Estimates, from a fitted model

For each compound: ML-estimated bandgap [eV]; ML-estimated hardness [HV]
Sr(BiTe2)2 | 0.33 90
Co0.9Mn0.1LiO2 | 1.5 695
Gd2V3BO12 | 3.3 653
BaNiAs2O7 | 3.6 440
Mn4Sb2I3 | 1.7 160
Cu2ZnSn0.77Ge0.23S4 | 1.6 340
Ni2P1.04As0.96O7 | 4.2 666
Sb0.68Ce0.32SI | 1.7 90
SrMo6S7.97Te0.03 | 0.55 470
Na0.01Cs3.99PbI6 | 3.4 40
Ba2YGa0.97In0.03S5 | 3.1 320
K5.7Rb0.3Ho21Te34Cl (C2/m, No. 12) | 1.3 190
LiB0.95Bi0.05H4O4 (Pbca, No. 61) | 5.5 170
BaIn2Te4 | 1.5 130
Ca4S9Ge3Cl2 | 3.0 230
Cl0.1Ag2.9AsO4 | 1.8 190